Machine-learning estimates, not calculations

tetragonal SrHCl (001) with a fcc Au (110) overlayer by ML-predicted r2SCAN+rVV10 (remark: this method failed a lab check: work of separation) -> work of separation 0.48 J m-2
rhombohedral Ba3As2O8 (0001) with a hexagonal MoN (11-20) overlayer by ML-predicted r2SCAN+rVV10 (remark: this method failed a lab check: work of separation) -> work of separation 1.36 J m-2
Pm-3n Mo3Ga(111) on P63mc PbI2(0001) by ML-predicted r2SCAN+rVV10 (remark: this method failed a lab check: work of separation) -> work of separation 1.03 J m-2
zinc-blende BeTe (100) with a tetragonal Cu2CdGeSe4 (001) overlayer by ML-predicted r2SCAN+rVV10 -> work of separation 0.88 J m-2
hexagonal LaSeF (10-10) with a fcc Pd (110) overlayer by ML-predicted r2SCAN+rVV10 (remark: this method failed a lab check: work of separation) -> work of separation 0.68 J m-2
Pn-3m Cu2O(110) on R-3c InF3(01-12) by ML-predicted r2SCAN+rVV10 -> work of separation 0.74 J m-2
tetragonal MnGa (001) with a tetragonal Nb5Se4 (100) overlayer by ML-predicted r2SCAN+rVV10 -> work of separation 1.56 J m-2
cubic ZrC (100) with an α-V2C (111) overlayer by ML-predicted r2SCAN+rVV10 -> work of separation 3.18 J m-2
hexagonal Zr (10-11) with a rhombohedral Bi4Se3 (0001) overlayer by ML-predicted r2SCAN+rVV10 -> work of separation 3.09 J m-2
I41/amd Mo2N(101) on Fm-3m NaCl(100) by ML-predicted r2SCAN+rVV10 (remark: this method failed a lab check: work of separation) -> work of separation 0.79 J m-2
hexagonal SrAgP (10-10) with a cubic CaSe (100) overlayer by ML-predicted r2SCAN+rVV10 -> work of separation 0.7 J m-2
Pb(111) on Nb2O5(110) (B-type pentoxide structure) by ML-predicted r2SCAN+rVV10 (remark: this method failed a lab check: a work of adhesion's change between two substrates) -> work of separation 0.52 J m-2
interface between Pb (111) and B-terminated MoB2 (0001) by ML-predicted r2SCAN+rVV10 (remark: this method has passed no lab check, and failed one on pairs that react) -> work of separation 1.52 J m-2
I41/amd Sn(101) on I-42d AgAlTe2(110) by ML-predicted r2SCAN+rVV10 (remark: this method failed a lab check: work of separation) -> work of separation 0.52 J m-2
P4/mbm Hf3Ge2(100) on P42/mnm ZnF2(101) by ML-predicted r2SCAN+rVV10 (remark: this method failed a lab check: work of separation) -> work of separation 2.27 J m-2
hexagonal NbSe2 (0001) with a hexagonal Pd2Si (10-10) overlayer by ML-predicted r2SCAN+rVV10 -> work of separation 1.19 J m-2
P63/mmc Ti(10-11) on I4/mmm NbGa3(112) by ML-predicted r2SCAN+rVV10 -> work of separation 3.74 J m-2
tetragonal Cr5B3 (001) with a cubic ZrMo2 (100) overlayer by ML-predicted r2SCAN+rVV10 -> work of separation 5.35 J m-2
hexagonal Tc (10-11) with a rhombohedral Sb (0001) overlayer by ML-predicted r2SCAN+rVV10 -> work of separation 2.24 J m-2
hexagonal BaAgSb (10-12) with a tetragonal CoPt (001) overlayer by ML-predicted r2SCAN+rVV10 (remark: this method failed a lab check: work of separation) -> work of separation 2.19 J m-2
Cmcm HfTe5(010) on P-6m2 TaN(10-11) by ML-predicted r2SCAN+rVV10 -> work of separation 2.1 J m-2
orthorhombic PbBi2S4 (001) with a β-ThCl4 (001) overlayer by ML-predicted r2SCAN+rVV10 -> work of separation 0.39 J m-2
rhombohedral KLaS2 (0001) with a zinc-blende ZnTe (111)A overlayer by ML-predicted r2SCAN+rVV10 -> work of separation 0.28 J m-2
tetragonal ZrO2 (001) with a cubic Mo3Si (100) overlayer by ML-predicted r2SCAN+rVV10 (remark: this method failed a lab check: work of separation) -> work of separation 1.87 J m-2
trigonal SrMg2N2 (10-11) with a tetragonal ZrO2 (001) overlayer by ML-predicted r2SCAN+rVV10 -> work of separation 1.14 J m-2
orthorhombic Cu3Ge (001) with a cubic YbHg (110) overlayer by ML-predicted r2SCAN+rVV10 -> work of separation 2.29 J m-2
orthorhombic BiVO4 (010) with a SiC (110) [F-43m] overlayer by ML-predicted r2SCAN+rVV10 -> work of separation 2.23 J m-2
Fm-3m Co2MnSi(111) on Fm-3m Pb(100) by ML-predicted r2SCAN+rVV10 -> work of separation 2.44 J m-2
P-62m Pt2Ge(10-10) on P6/mmm SrAg5(0001) by ML-predicted r2SCAN+rVV10 -> work of separation 2.58 J m-2
orthorhombic TlI (001) with a cubic HfRu (111) overlayer by ML-predicted r2SCAN+rVV10 (remark: this method failed a lab check: work of separation) -> work of separation 1.57 J m-2
cubic MgAu (110) with a cubic V3Si (110) overlayer by ML-predicted r2SCAN+rVV10 -> work of separation 2.89 J m-2
columbite CaNb2O6 (010) with a hexagonal Ta3AlC2 (0001) overlayer by ML-predicted r2SCAN+rVV10 (remark: this method failed a lab check: work of separation) -> work of separation 2.38 J m-2